Estimates, from a fitted model

The ML-estimated polycrystalline shear modulus of Fe₀.₉₁₄₇Cu₀.₀₂₈₃O, for what it's worth, is 42 gigapascals.